Properties predicted by machine learning for known or invented materials (not calculations):

When F7Fr2I (C2/c) is calculated with ML-r²SCAN, the estimated band gap is 4.17 eV.
We ran ML-r²SCAN+rVV10 on amorphous Ge42Si15In14Te29 (remark: a learned potential made the glass) and found that its density is 5.28 g/cm³.
When a nickel atom occupying a magnesium lattice site (Ni_{Mg}) in ordered Mg0.75Zn0.25O (I4/mmm) is calculated with an ML model of the study of a defect (r²SCAN, against HSE06's band edges) (remark: further charges may be stable), the defect's formation energy in mid-gap, under the growth that favours it is 0.14 eV.
We ran ML-r²SCAN+rVV10 on the neutral bismuth vacancy (V_{Bi}) in BiPdY2 (Pnma) (Bi-rich limit) and found that its formation energy is 3.59 eV.
We ran ML-r²SCAN on the (310) surface plane of Ga6Hf2Hg3V (Cm) and found that its work function is 4.27 eV.
We ran ML-r²SCAN on NO3Ra2W (Immm) and found that its estimated band gap is 0.00 eV.
When Mo3Ga on 3C-SiC(110) is calculated with ML-r²SCAN, the interface energy is 2.60 J/m².
We ran ML-r²SCAN+rVV10 on InGaAs2(001) [P-4m2] [zincblende (100)] with an IrO2(110) [P42/mnm] overlayer (remark: this method failed a lab check) and found that its work of separation is 1.73 J/m².
When Mo migration by the vacancy mechanism in RhMo3 (Fm-3m) (path: the easiest) is calculated with ML-r²SCAN on a learned potential's paths, the migration barrier is 1.34 eV.
When Mg3Fe2(CN2)5 (C2/m) is calculated with ML-r²SCAN+rVV10, the mean electron effective mass is 4.9 electron masses.
When a fluorine atom occupying a tellurium lattice site (F_{Te}) in Ga2GeTe (I-42d) is calculated with ML-HSE (remark: further charges may be stable), the transition level above valence band (0/-1) is 0.57 eV.
When a Sm2O2S(0001) [P-3m1]/RbLaO2(10-14) [R-3m] heterostructure, fit 2 is calculated with ML-r²SCAN+rVV10 with HSE06 band edges (remark: 4f levels left out), the valence offset (film less substrate) is 0.51 eV.